ML estimates for possibly hypothetical materials

With ML-HSE06, we obtain for rhombohedral Ca$_{4}$BiZr$_{2}$SbO$_{12}$ [R3] a predicted bandgap of 4.5 eV.
With ML-HSE06, we obtain for rhombohedral La$_{3}$InSe$_{5}$S [R3m] a predicted bandgap of 1.6 eV.
Calculations on Be3SeTe2 [Imm2] with ML-HSE06 yield a predicted bandgap of 2.7 eV.
With ML-HSE06, we obtain for monoclinic GeSeO [P2$_{1}$/c] a predicted bandgap of 3.0 eV.
Calculations on KAuPSe2S [C2/m] with ML-HSE06 yield a predicted bandgap of 1.9 eV.
Calculations on triclinic YZr$_{9}$O$_{20}$ [P1] with ML-HSE06 yield a predicted bandgap of 1.7 eV.
Calculations on tetragonal ZnBe$_{3}$O$_{4}$ [I-42m] with ML-HSE06 yield a predicted bandgap of 6.3 eV.
With ML-HSE06, we obtain for rhombohedral Ba$_{2}$IrGa [R3m] a predicted bandgap of 0.0 eV.